Rough figures, taken from calculations and perturbed at random

{"compound": "h-BN", "system": "C-on-B substitution neighboring a C-on-B substitution (CB–CB)", "method": "approximate HSE06 hybrid DFT", "pair binding energy (positive = bound) for neutral pair from neutral constituents [eV]": 0.22}
{"compound": "alpha-Al2O3", "system": "La-on-Al substitution neighboring a F-on-O substitution (LaAl–FO)", "method": "approximate HSE06 hybrid DFT", "remark": "the host may rearrange around F_O–La_Al(+3)", "pair binding energy (positive = bound) for (F(O)-La(Al))••• from F(O)• + La(Al)•• [eV]": -0.07}
{"compound": "AlN", "system": "N interstitial neighboring an O-on-N substitution (N(i)–O(N))", "method": "approximate HSE06 hybrid DFT", "remark": "the host may rearrange around O_N–N_i(+1)", "pair binding energy (positive = bound) for (O(N)-N(i))• from O(N)• + N(i)× [eV]": -0.01}
{"compound": "molybdenite (MoS2)", "space_group": "P63/mmc, no. 194", "system": "O-on-S substitution neighboring a F-on-S substitution (OS–FS)", "method": "approximate HSE06 hybrid DFT", "pair binding energy (positive = bound) for (F(S)-O(S))′ from F(S)′ + O(S)× [eV]": -0.49}
{"compound": "monoclinic HfO2", "system": "W-on-Hf substitution neighboring a La-on-Hf substitution (WHf–LaHf)", "method": "approximate HSE06 hybrid DFT", "pair binding energy (positive = bound) for (La(Hf)-W(Hf))× from La(Hf)′ + W(Hf)• [eV]": 0.09}
{"compound": "low quartz (SiO2)", "system": "F interstitial neighboring a C-on-Si substitution (F(i)–C(Si))", "method": "approximate HSE06 hybrid DFT", "remark": "C_Si–F_i can rearrange into a lower defect; F_i can rearrange into a lower defect", "pair binding energy (positive = bound) for (C(Si)-F(i))′′ from C(Si)× + F(i)′ + e⁻ [eV]": -0.74}
{"compound": "4H-SiC", "system": "N-on-C substitution neighboring an As-on-Si substitution (NC–AsSi)", "method": "approximate HSE06 hybrid DFT", "pair binding energy (positive = bound) for (As(Si)-N(C))•• from As(Si)• + N(C)• [eV]": -1}
{"compound": "GaP", "system": "Te-on-P substitution neighboring a Si-on-Ga substitution (TeP–SiGa)", "method": "approximate HSE06 hybrid DFT", "pair binding energy (positive = bound) for neutral pair from neutral constituents [eV]": 0.88}
{"compound": "InGaZnO4", "space_group": "P2/m", "system": "F on O's site next to Hf on In's site, an ordered alloy", "method": "approximate HSE06 hybrid DFT", "pair binding energy (positive = bound) for E_F at midgap [eV]": 0.05}
{"compound": "α-quartz GeO2", "space_group": "P3121", "system": "Hf on Ge's site next to a vacancy of O", "method": "approximate HSE06 hybrid DFT", "pair binding energy (positive = bound) for (Hf(Ge)-Vac(O))•• from Hf(Ge)× + Vac(O)•• [eV]": 1.05}
{"compound": "A-La2O3", "system": "Hf-on-La substitution neighboring a F-on-O substitution (HfLa–FO)", "method": "approximate HSE06 hybrid DFT", "pair binding energy (positive = bound) for (F(O)-Hf(La))•• from F(O)• + Hf(La)• [eV]": -0.37}
{"compound": "zircon-type HfSiO4", "system": "H interstitial neighboring an Y-on-Hf substitution (H(i)–Y(Hf))", "method": "approximate HSE06 hybrid DFT", "pair binding energy (positive = bound) for (Y(Hf)-H(i))′′ from Y(Hf)′ + H(i)′ [eV]": 0.02}
{"compound": "zinc-blende InP", "space_group": "F-43m", "system": "N on P's site next to interstitial H", "method": "approximate HSE06 hybrid DFT", "pair binding energy (positive = bound) for neutral pair from neutral constituents [eV]": 1.61}
{"compound": "Si", "system": "substitutional Pt atom neighboring a substitutional Ge atom (PtSi–GeSi)", "method": "approximate HSE06 hybrid DFT", "pair binding energy (positive = bound) for (Ge(Si)-Pt(Si))× from Ge(Si)× + Pt(Si)× [eV]": -0.19}
{"compound": "m-ZrO2", "system": "Sr-on-Zr substitution neighboring a Ca-on-Zr substitution (SrZr–CaZr)", "method": "approximate HSE06 hybrid DFT", "remark": "the host may rearrange around Ca_Zr–Sr_Zr(0); the host may rearrange around Ca_Zr(0); the host may rearrange around Sr_Zr(0)", "pair binding energy (positive = bound) for (Ca(Zr)-Sr(Zr))× from Ca(Zr)× + Sr(Zr)× [eV]": 1.58}
{"compound": "rhombohedral LaAlO3", "space_group": "R-3c", "system": "Si on Al's site next to a vacancy of Al", "method": "approximate HSE06 hybrid DFT", "pair binding energy (positive = bound) for (Si(Al)-Vac(Al))′′ from Si(Al)• + Vac(Al)′′′ [eV]": 0.49}
{"compound": "GaN", "system": "Sc-on-Ga substitution neighboring a Cd-on-Ga substitution (ScGa–CdGa)", "method": "approximate HSE06 hybrid DFT", "pair binding energy (positive = bound) for (Cd(Ga)-Sc(Ga))′ from Cd(Ga)′ + Sc(Ga)× [eV]": 0.32}
{"compound": "bixbyite In2O3", "space_group": "Ia-3, no. 206", "system": "W-on-In substitution neighboring an Al-on-In substitution (WIn–AlIn)", "method": "approximate HSE06 hybrid DFT", "pair binding energy (positive = bound) for neutral pair from neutral constituents [eV]": 0.2}
{"compound": "GaSb", "system": "Zn-on-Ga substitution neighboring a Zn-on-Ga substitution (ZnGa–ZnGa)", "method": "approximate HSE06 hybrid DFT", "pair binding energy (positive = bound) for E_F at the CBM [eV]": -0.63}
{"compound": "ZnO", "system": "Sn-on-Zn substitution neighboring a N-on-O substitution (SnZn–NO)", "method": "approximate HSE06 hybrid DFT", "pair binding energy (positive = bound) for (N(O)-Sn(Zn))• from N(O)′ + Sn(Zn)•• [eV]": 1.87}
{"compound": "zinc-blende AlAs", "space_group": "F-43m", "system": "O on As's site next to a vacancy of Al", "method": "approximate HSE06 hybrid DFT", "remark": "v_Al can rearrange into a lower defect", "pair binding energy (positive = bound) for (O(As)-Vac(Al))′ from O(As)• + Vac(Al)′′ [eV]": 2.55}
{"compound": "beta-Ga2O3", "space_group": "C2/m, no. 12", "system": "H interstitial neighboring an O vacancy defect (H(i)–Vac(O))", "method": "approximate HSE06 hybrid DFT", "remark": "the atom fills the vacancy", "pair binding energy (positive = bound) for (Vac(O)-H(i))• from Vac(O)× + H(i)• [eV]": 0.74}
{"compound": "tetragonal rutile SnO2", "system": "tin–oxygen divacancy (VSn–VO)", "method": "approximate HSE06 hybrid DFT", "remark": "the host may rearrange around v_O–v_Sn(+1); v_O–v_Sn can rearrange into a lower defect; the host may rearrange around v_Sn(-1); v_Sn can rearrange into a lower defect", "pair binding energy (positive = bound) for (Vac(O)-Vac(Sn))• from Vac(O)•• + Vac(Sn)′ [eV]": 2.85}
{"compound": "diamond (C)", "system": "H interstitial neighboring a substitutional Si atom (H(i)–Si(C))", "method": "approximate HSE06 hybrid DFT", "pair binding energy (positive = bound) for (Si(C)-H(i))• from Si(C)× + H(i)• [eV]": 0.83}
{"compound": "GaAs", "system": "N-on-As substitution neighboring a Ga-on-As antisite (NAs–GaAs)", "method": "approximate HSE06 hybrid DFT", "pair binding energy (positive = bound) for (Ga(As)-N(As))′′ from Ga(As)′′ + N(As)× [eV]": 0.47}
{"compound": "α-SnO", "space_group": "P4/nmm", "system": "F on O's site next to K on Sn's site", "method": "approximate HSE06 hybrid DFT", "pair binding energy (positive = bound) for neutral pair from neutral constituents [eV]": 1.79}
{"compound": "cubic Y2O3", "space_group": "Ia-3, no. 206", "system": "Zr-on-Y substitution neighboring a Zr-on-Y substitution (ZrY–ZrY)", "method": "approximate HSE06 hybrid DFT", "pair binding energy (positive = bound) for (Zr(Y)-Zr(Y))′ from Zr(Y)′ + Zr(Y)× [eV]": 0.28}
{"compound": "HfZrO4", "space_group": "Pc, no. 7", "system": "O vacancy defect neighboring a F-on-O substitution (VO–FO), ordered arrangement of the alloy atoms", "method": "approximate HSE06 hybrid DFT", "pair binding energy (positive = bound) for (F(O)-Vac(O))× from F(O)• + Vac(O)′ [eV]": 0.33}